Values estimated by a neural network for known or invented materials (not simulated directly):

compound; space group; case; functional; surface formation energy [J/m²]
GeSiH₃(201̄) surface; C2/m, monoclinic; -; ML-r2SCAN+rVV10; 0.11
HfZr2TiFe2Au12; P4/mmm; (001) surface; ML-r2SCAN; 1.23
Zn₂Bi₄Sb₄Te₇Se₇(101) surface; Pm, monoclinic; -; ML-r2SCAN+rVV10; 0.37
Cd₆Fr(110) surface; P4/mmm, tetragonal; -; ML-r2SCAN; 0.37
Ba3ZnSb2O9; P63/mmc; (21-30) surface; ML-r2SCAN; 1.00
POF₃(111) surface; Pnma, orthorhombic; -; ML-r2SCAN+rVV10; 0.12
SiPOF₅(100) surface; P1, triclinic; -; ML-r2SCAN+rVV10; 0.10
TaCo₂(100) surface; Fd3̄m, cubic; -; ML-r2SCAN; 2.96
Cr₃Al₂Ge₄(102) surface; Pnma, orthorhombic; -; ML-r2SCAN; 1.17
Tl3Ni2F7; Cmmm; (151) surface; ML-r2SCAN+U+rVV10; 0.47
CaCo₃V₂(101̄0) surface; P6/mmm, hexagonal; -; ML-r2SCAN; 1.71
Be₄SiO₃N₂(110) surface; Cmc2₁, orthorhombic; -; ML-r2SCAN; 1.62
Zr₃₆SiO₃₆(001) surface; Cm, monoclinic; -; ML-PBEsol; 1.58
Hf₂Be₁₇(101̄1) surface; R3̄m, rhombohedral; -; ML-r2SCAN; 2.72
Fe₃C(001) surface; C222₁, orthorhombic; -; ML-r2SCAN; 2.28
Bi₂InO₂S₂Cl(110) surface; I4mm, tetragonal; -; ML-r2SCAN+rVV10; 0.70